ML estimates:

Calculations on a neutral N vacancy defect in AuCo$_{3}$N [Pm$\bar{3}$m, no. 221] (N-rich limit) with ML-r²SCAN yield an energy of formation of 1.1 eV.
Calculations on a largely disordered Zr$_{3}$Ir gate electrode on a-ZrO$_{2}$, interfacial oxygen 7 nm⁻² with ML-r²SCAN (remark: a learned potential made the glass) yield an unrelaxed work of separation of 3.7 J m⁻².
With ML-r2SCAN+rVV10, we obtain for the GeS$_{2}$Se$_{2}$Sr$_{2}$ (120) surface [Ama2, no. 40] (from the bulk band edges) an ionization potential (IP) of 5.6 eV.
Calculations on Si-Li-B-Ga-O glass (cation ratio Si:Li:B:Ga = 65:22:7:6) with ML-r²SCAN (remark: a learned potential made the glass) yield an ε$_{s}$ of 5.0.
With ML-r2SCAN with HSE06's shift, we obtain for Hf-Ti-Zr-Ta-O glass (cation ratio Hf:Ti:Zr:Ta = 38:28:21:13) (remark: a learned potential made the glass; this method failed a lab check) an estimated optical band gap (Tauc) of 4.4 eV.
Calculations on a ScS(100) (Fm$\bar{3}$m)/TiPtGe(110) (F$\bar{4}$3m) Schottky contact with ML-r2SCAN+rVV10 with HSE06 band edges (remark: this method failed a lab check) yield a Schottky barrier Φ$_{n}$ of 1.1 eV.
Calculations on a Cr$_{2}$AlC(10$\bar{1}$0) (P6$_{3}$/mmc)/GdNbO$_{4}$(010) (C2/c) Schottky contact with ML-r2SCAN+rVV10 with HSE06 band edges (remark: this method failed a lab check; 4f levels left out) yield a Schottky barrier Φ$_{n}$ of 0.6 eV.
Calculations on In-W-Ge-Sn-O glass (cation ratio In:W:Ge:Sn = 36:27:23:14) with ML-r2SCAN+rVV10 (remark: a learned potential made the glass) yield an elastic modulus (E) of 74 GPa.
Calculations on the Cu$_{2}$I$_{6}$Ni (100) surface [C2/m, no. 12] with ML-r2SCAN+U yield a surface energy per unit area of 0.1 J m⁻².
With ML-HSE06, we obtain for amorphous Si49La44Y7 oxynitride with 22% N (remark: a learned potential made the glass) an estimated electronic band gap taking tail states into account of 4.4 eV.
Calculations on BrI$_{2}$K$_{3}$O$_{6}$Rb$_{6}$ [P$\bar{1}$, no. 2] with ML-r²SCAN yield a κ$_{L}$ (avg., isotopically pure, 300 K, r2SCAN-BTE) of 0.6 W/m-K.
Calculations on a neutral Se vacancy defect in Ba$_{2}$CdMgSb$_{2}$Se [Cm, no. 8] (Se-rich limit) with ML-r²SCAN yield an energy of formation of 4.6 eV.